Machine-learning estimates, not calculations

monoclinic HfO2 [P21/c], Mo on Hf's site next to a vacancy of Hf / ML-HSE06 (remark: shallow levels aren't counted) / transition level ε(+2/+1) measured from the VBM: 1.09 eV